Surrogate-model predictions

MgF2(110)/Ag2GeS3(010) interface | ML-r2SCAN+rVV10 | work of separation W_sep 0.59 J m⁻²
Nb3B2(100)/Dy(0001) interface | ML-r2SCAN+rVV10 | work of separation W_sep 3.48 J m⁻²